# Machine-learning estimates (not simulated directly)

BaNaLi2P2 [Cc, No. 9] / ML-DFT-HSE06 / electronic permittivity 6.8
Sn(OH)2 [P212121, No. 19] / ML-DFT-HSE06 / electronic permittivity 3.7